# ML estimates for materials that may not exist (not simulated directly)

ML-HSE run on MgZnTe2 (P-4m2), Li on Mg's site (remark: further charges may be stable) finished: (-/0) thermodynamic transition level above the valence band edge = 0.23 eV
ML-r²SCAN+rVV10 run on TiAl(101)/WSi-terminated W₅Si₃(110) (W5Si3 structure) (remark: this method failed a lab check) finished: separation work = 4.18 J/m2